Surrogate-model predictions

Pm-3m HoRh(100)/R-3m LiRhO2(10-14) junction / ML-estimated r2SCAN+rVV10 (remark: this method failed a lab check: work of separation) / ideal work of separation (W_sep): 3.46 J/m2
Pm-3m HoTl(110)/P4/nmm CuMnAs(001) junction / ML-estimated r2SCAN+rVV10 / ideal work of separation (W_sep): 2.66 J/m2
I-42m Zr3GeO8(001) on P-1 HfZrO4(001) [baddeleyite (001)] / ML-estimated r2SCAN+rVV10 / ideal work of separation (W_sep): 3.53 J/m2
KBr(001)/K(110) interface / ML-estimated r2SCAN+rVV10 (remark: this method failed a lab check: a work of adhesion's change between two substrates) / separation work: 0.19 J/m2
P-6m2 WC(10-10)/F-43m AlAs(110) junction / ML-estimated r2SCAN+rVV10 (remark: this method failed a lab check: work of separation) / ideal work of separation (W_sep): 1.93 J/m2
Fd-3m ScNi2(111) on R-3m Bi2Te3(0001) / ML-estimated r2SCAN+rVV10 (remark: this method failed a lab check: work of separation) / ideal work of separation (W_sep): 1.94 J/m2
Fm-3m Li2O(111) on F-43m ZnTe(100) / ML-estimated r2SCAN+rVV10 / ideal work of separation (W_sep): 0.51 J/m2
Fm-3m Co(111)/Fm-3m Pt(111) junction / ML-estimated r2SCAN+rVV10 / ideal work of separation (W_sep): 4.58 J/m2
Fm-3m ZrB12(110) on Fm-3m LiCl(100) / ML-estimated r2SCAN+rVV10 (remark: this method failed a lab check: work of separation) / ideal work of separation (W_sep): 0.63 J/m2
R-3m Ti8C5(0001) on Im-3m Fe(111) / ML-estimated r2SCAN+rVV10 / ideal work of separation (W_sep): 4.24 J/m2
Pmmn Ag3Sn(100)/F-43m VFeSb(110) junction / ML-estimated r2SCAN+rVV10 (remark: this method failed a lab check: work of separation) / ideal work of separation (W_sep): 2.17 J/m2
Pbcm PbO(100) on R-3 ZnPdF6(0001) / ML-estimated r2SCAN+rVV10 / ideal work of separation (W_sep): 0.88 J/m2
Pm-3m LuPd(110)/Immm V3B4(001) junction / ML-estimated r2SCAN+rVV10 / ideal work of separation (W_sep): 3.39 J/m2
I41md NbAs(101) on P63mc BeO(11-20) / ML-estimated r2SCAN+rVV10 (remark: this method failed a lab check: work of separation) / ideal work of separation (W_sep): 0.54 J/m2
P63mc MoN(11-20)/R-3m B6O(01-12) junction / ML-estimated r2SCAN+rVV10 (remark: this method failed a lab check: work of separation) / ideal work of separation (W_sep): 3.91 J/m2
P42/mnm GeO2(100)/C2/c SrGa4O7(100) junction / ML-estimated r2SCAN+rVV10 / ideal work of separation (W_sep): 1.38 J/m2
Fm-3m BaTe(100) on P-421m AgYTe2(100) / ML-estimated r2SCAN+rVV10 / ideal work of separation (W_sep): 0.25 J/m2
C2/c BiVO4(010) on P63mc AlN(10-10) / ML-estimated r2SCAN+rVV10 / ideal work of separation (W_sep): 2.1 J/m2
Pm-3m ScPt(110)/P42/mnm IrO2(100) junction / ML-estimated r2SCAN+rVV10 / ideal work of separation (W_sep): 4.68 J/m2
Fm-3m HfN(100)/Fm-3m SnTe(100) junction / ML-estimated r2SCAN+rVV10 (remark: this method failed a lab check: work of separation) / ideal work of separation (W_sep): 1.53 J/m2
Pmmn Ag3Sn(001)/P3121 Te(10-10) junction / ML-estimated r2SCAN+rVV10 (remark: this method failed a lab check: work of separation) / ideal work of separation (W_sep): 0.55 J/m2
Pnnm CaCl2(010) on P63/mmc AgCoO2(10-10) / ML-estimated r2SCAN+rVV10 / ideal work of separation (W_sep): 0.81 J/m2
Mo(110) on YSi(111) (CrB structure) / ML-estimated r2SCAN+rVV10 (remark: this method has passed no lab check, and failed one on pairs that react) / separation work: 3.25 J/m2
Fd-3m LaPt2(111) on Pm-3m ZrIr3(111) / ML-estimated r2SCAN+rVV10 / ideal work of separation (W_sep): 4.06 J/m2
P21/m V2O5(001)/I41/amd TbVO4(100) junction / ML-estimated r2SCAN+rVV10 / ideal work of separation (W_sep): 0.53 J/m2
P-4m2 InGaP2(001) [zincblende (100)]/Fm-3m Na2O(110) junction / ML-estimated r2SCAN+rVV10 / ideal work of separation (W_sep): 1.54 J/m2
Fm-3m LuS(100)/P6/mmm HfB2(0001) junction / ML-estimated r2SCAN+rVV10 / ideal work of separation (W_sep): 3.44 J/m2
CuPd(110) on HfSi2(111) (C49 structure) / ML-estimated r2SCAN+rVV10 (remark: this method has passed no lab check, and failed one on pairs that react) / separation work: 3.72 J/m2
P4/mmm PdHg(101)/P63/mmc NiAs(10-11) junction / ML-estimated r2SCAN+rVV10 / ideal work of separation (W_sep): 2.01 J/m2
Cmcm ZrGe2(010) on Pm-3m AuZn(110) / ML-estimated r2SCAN+rVV10 / ideal work of separation (W_sep): 2.2 J/m2
Pmmn Cu3Al(100)/R-3m PtTe(0001) junction / ML-estimated r2SCAN+rVV10 / ideal work of separation (W_sep): 1.26 J/m2
Im-3m Ra(110)/Fm-3m Ag(100) junction / ML-estimated r2SCAN+rVV10 / ideal work of separation (W_sep): 1.39 J/m2